Formula	Space group	Method	R2SCAN gap without the coupling [eV]
Sr10H9NO5	P-1	ML-DFT-r2SCAN	2.52
Cs2KCd2Cl7	I4/mmm	ML-DFT-r2SCAN	3.24
NaLiKI3	P21/m	ML-DFT-r2SCAN	4.51
Cs2Ag2CdCl6	C2/m	ML-DFT-r2SCAN	2.87
La2SnCl2	R3m	ML-DFT-r2SCAN	0.50
Ca3Al2P4	I4122	ML-DFT-r2SCAN	1.59
Ag3Li2IO6	P-1	ML-DFT-r2SCAN	0.96
TeO3	P4/nmm	ML-DFT-r2SCAN	1.07
In(BH3)3Br3	P-1	ML-DFT-r2SCAN	4.18
LaAuS2	P21/m	ML-DFT-r2SCAN	1.52
Sr2Se3	I41md	ML-DFT-r2SCAN	1.24
Zr2N2S	Immm	ML-DFT-r2SCAN	2.28